Machine-learning estimates, not calculations

ZnTe (F-43m), Ru on interstitial sites in charge state +1, zinc-blende by estimated HSE06 => migration enthalpy 0.81 eV
wurtzite ZnO (P63mc), Sb on Zn's site next to interstitial Cr by ML-HSE06 (remark: shallow levels aren't counted) => transition level above valence band (+3/+2) 1.38 eV
α-Al2O3, substitutional Hf on the Al site with a single Li atom replacing Al as its nearest neighbour by ML-HSE06 => binding energy for E_F pinned at the valence band's top -0.17 eV
ZrO2 (P21/c), Cu migration by the interstitial mechanism, monoclinic, charge 0 by ML-predicted HSE06 => rate-limiting migration barrier 1.78 eV
fluorite CaF2, nearest-neighbor pair of a Na_Ca substitution and a N_F substitution by ML-HSE06 (remark: shallow levels aren't counted) => +3/+2 ionization level above the VBM 0.57 eV
wurtzite AlN, Sn on the Al sublattice adjacent to a single Ga atom replacing Al by ML-estimated HSE06 => Fermi-level-dependent binding energy at mid-gap 0 eV
wurtzite GaN, Se_N-Ni_i complex by ML-estimated HSE06 => pair binding energy (Se_N(+1) + Ni_i(0) → Se_N–Ni_i(+1)) 0.09 eV
sinoite (Si2N2O), complex of Cu replacing a Si atom and Si at a N site by estimated HSE06 => complex binding energy for total charge -3 0.34 eV
4H-SiC, complex of a Ge atom occupying a Si site and a Cr_i interstitial by surrogate HSE06 (remark: shallow levels aren't counted) => E(0/-1) − E_VBM 2.96 eV
zinc-blende SiGe, B on Ge's site next to Pt on Si's site, an ordered alloy by ML-estimated HSE06 (remark: shallow levels aren't counted) => CBM-referenced depth of ε(+1/0) 0.84 eV
hafnon, HfSiO4, Ge on Si's site next to Sn on Si's site by surrogate HSE06 (remark: shallow levels aren't counted) => transition level below conduction band (0/-2) 1.59 eV
cubic diamond (C), Ge_C substitutional defect directly beside a single Fe interstitial by estimated HSE06 (remark: shallow levels aren't counted) => position of the +1/0 level above the VBM 3.48 eV
baddeleyite-type HfO2, Ta on Hf's site next to interstitial Li by ML-estimated HSE06 => binding energy (positive if they attract) (Ta_Hf(-1) + Li_i(+1) → Ta_Hf–Li_i(0)) 0.57 eV
zinc-blende GaAs, C_As-H_i complex by estimated HSE06 => binding energy (positive if they attract) (Fermi level at the conduction band's bottom) 0.48 eV
crystalline InGaZnO4, with Ga and Zn ordered in rows, Na_In-V_In complex by ML-HSE06 => binding energy (attraction positive) for Na_In(-1) + v_In(0) → Na_In–v_In(-1) 1.02 eV
bulk 2H-WS2, Si at a site normally held by S in the first coordination shell of Fe on the W sublattice by ML-estimated HSE06 => energy lowering upon pairing, Fe_W(-2) + Si_S(0) → Fe_W–Si_S(-2) 0.21 eV